Throughout this document, values are a machine-learned model's estimates of what the named functional would produce, not calculations or measurements. Some random noise has been added.

Our ML-HSE06 estimate of the trap binding energy (last interstitial only, all species neutral, positive if trapped) for a complex of one vacancy and one As on adjoining lattice sites in germanium after capturing one Cu atom in an interstitial position is about 3.4 eV.
The ML-HSE06 value of the pair binding energy (energy of the isolated neutral defects minus that of the neutral pair) for a defect pair in Ge with a single Se atom replacing Ge next to Se substituting for Ge is 1.4 eV.
Evaluating the binding energy (neutral pair relative to its separate neutral parts, positive if bound) for SiGe (F-43m) with the Sc_Ge substitutional defect sitting right next to a single Al interstitial with ML-HSE06 gives 3.99 eV.
Evaluating the defect-pair binding energy (all species neutral, positive for attraction) for SiGe (F-43m) with vanadium at a site normally held by Si sitting right next to the Pd_i defect with ML-HSE06 gives about 1.14 eV.
If ML-HSE06 is used for an extra Au atom between lattice sites next to the Si monovacancy in SiGe (F-43m), the resulting neutral complex binding energy is 3.7 eV.
Going by ML-HSE06, the trap binding energy (last interstitial only, all species neutral, positive if trapped) for the defect in Si made by adding an extra Cr atom between lattice sites to the dopant-decorated vacancy AlV should be 2.48 eV.
